{"formula": "orthorhombic Ga3CdY4", "sg": "Imm2, No. 44", "xc": "ML-DFT-r2SCAN", "K0 [GPa]": 67}
{"formula": "CsPdCu4ZnP2", "sg": "P4/mmm", "xc": "ML-DFT-r2SCAN", "estimated band gap [eV]": 0.00}
{"formula": "bilayer FePS3", "xc": "ML-r2SCAN+rVV10", "remark": "this method failed a lab check", "reversible work of separation per unit interface area [J m⁻²]": 0.269}
{"formula": "tetragonal NbGeMo", "sg": "I4mm, No. 107", "xc": "ML-DFT-r2SCAN", "K0 [GPa]": 205}